Estimated by a model fitted to DFT

| compound | symmetry | case | theory | remark | result |
|---|---|---|---|---|---|
| c-Si | - | Se-on-Si substitution as a nearest neighbour of the Co_i defect | surrogate HSE06 | shallow levels aren't counted | transition level for +2/+1 relative to the VBM 0.12 eV |
| monoclinic ZrO2 | - | Fe atom occupying a Zr site paired with substitutional Nb on the Zr sublattice | estimated HSE06 | shallow levels aren't counted | transition level below conduction band (+2/+1) 4.5 eV |
| 4H-SiC | - | first-neighbour pair formed by substitutional Au on the Si site and a single Sn atom replacing Si | estimated HSE06 | shallow levels aren't counted | thermodynamic -1/-2 level above the valence band 1.92 eV |
| polar orthorhombic HfO2 | - | one N atom in place of a host O atom next to P occupying one Hf site | ML-predicted HSE06 | - | energy released by the reaction N_O(-1) + P_Hf(-3) + 3 e⁻ → N_O–P_Hf(-7) 0.43 eV |
| hexagonal La2O3 | P-3m1 | K on La's site next to interstitial Cl | ML-estimated HSE06 | shallow levels aren't counted | -1/-2 level, VBM-referenced 2.83 eV |
| beta-Ga2O3 | - | 1NN complex of Zr on the Ga sublattice with a single Na atom replacing Ga | surrogate HSE06 | - | complex binding energy for total charge 0 0.67 eV |
| HfSiO4 | I41/amd | As_Hf-Cl_O complex | surrogate HSE06 | - | binding energy of the pair in charge state -4 1.13 eV |
| bixbyite In2O3 | Ia-3 | As on O's site next to Nb on In's site | ML-estimated HSE06 | - | charge-neutral pair binding energy 1.98 eV |
| wurtzite GaN | - | Sc in place of one Ga atom next to Y substituting for Ga | surrogate HSE06 | - | binding energy in the neutral charge state 0 eV |
| α-quartz SiO2 | - | interstitial Ga atoms in charge state +3 | estimated r2SCAN | - | energy barrier for diffusion (excluding formation) 0.19 eV |
| α-Al2O3 | - | F on O's site next to interstitial K | ML-estimated HSE06 | shallow levels aren't counted | E(0/-2) − E_VBM 7.75 eV |
| CaF2 | - | mobile interstitial Y carrying total charge +3, fluorite-type | ML-predicted r2SCAN | - | migration barrier 2.81 eV |
| diamond | - | Te on C's site next to interstitial Na | estimated HSE06 | - | reaction energy gain for Te_C(+2) + Na_i(+1) → Te_C–Na_i(+3) -1.86 eV |
| HfZrO4 | Pc | single Fe atom replacing Zr immediately neighbouring the Y-on-Zr substitution, an ordered alloy | surrogate HSE06 | - | fixed-charge binding energy for Fe_Zr(-2) + Y_Zr(-1) → Fe_Zr–Y_Zr(-3) -0.22 eV |
| MgO | Fm-3m | nearest-neighbour configuration of a vacancy left by a missing O atom and Sn occupying one Mg site | ML-HSE06 | shallow levels aren't counted | energy of the +3/+2 transition above the valence band top 1.43 eV |
| beta-Si3N4 | P63/m | first-neighbour pair formed by the Ti_Si substitutional defect and Zn occupying one Si site | ML-predicted HSE06 | - | neutral binding energy 0.35 eV |
| wurtzite AlN | - | K-on-Al substitution in the first coordination shell of one Sn atom in place of a host Al atom | ML-HSE06 | shallow levels aren't counted | +1/0 level, VBM-referenced 1.26 eV |